# Properties predicted by machine learning for possibly hypothetical materials

crystal & theory & remark & n-type Schottky barrier height [eV] \\
\hline
La$_{3}$TaO$_{7}$ (110) [Cmcm] with a LaZn$_{5}$ (11$\bar{2}$1) [P6/mmm] overlayer & ML-r2SCAN+rVV10 with HSE06 band edges & this method failed a lab check & 1.22 \\